Machine-learning estimates, not calculations

ML-estimated r²SCAN+rVV10 run on orthorhombic W2C (101)/cubic PtAl (111) junction finished: work of separation = 4.4 J/m²
ML-estimated r²SCAN+rVV10 run on Fm-3m Rh(110) on Pnma HfSi(001) finished: work of separation = 4.79 J/m²
ML-estimated r²SCAN+rVV10 run on B2 HoRh (110)/hexagonal C (0001) junction finished: work of separation = 0.93 J/m²
ML-estimated r²SCAN+rVV10 run on Pm-3m NbO(110) on Fm-3m TaN(100) finished: work of separation = 1.93 J/m²
ML-estimated r²SCAN+rVV10 run on cubic YMg (100)/orthorhombic PtGe2 (010) junction finished: work of separation = 3.13 J/m²
ML-estimated r²SCAN+rVV10 run on Im-3m Ta(110) on Pnma SrRuO3(010) finished: work of separation = 5.65 J/m²
ML-estimated r²SCAN+rVV10 run on orthorhombic Cu3Sn (100)/antifluorite Li2O (111) junction (remark: this method failed a lab check: work of separation) finished: work of separation = 0.53 J/m²
ML-estimated r²SCAN+rVV10 run on F-43m InSb(100) on Fm-3m AgBr(100) finished: work of separation = 0.6 J/m²
ML-estimated r²SCAN+rVV10 run on B2 TiTc (100)/orthorhombic ScGe (111) junction finished: work of separation = 3.55 J/m²
ML-estimated r²SCAN+rVV10 run on C2/m Ni3Sn4(100) on P6/mmm YCu5(10-10) finished: work of separation = 3.44 J/m²
ML-estimated r²SCAN+rVV10 run on rutile IrO2 (100)/rhombohedral NaLuS2 (10-14) junction (remark: this method failed a lab check: work of separation) finished: work of separation = 0.93 J/m²
ML-estimated r²SCAN+rVV10 run on hexagonal NbAu2 (11-20)/cubic BaNbO3 (100) junction finished: work of separation = 2.13 J/m²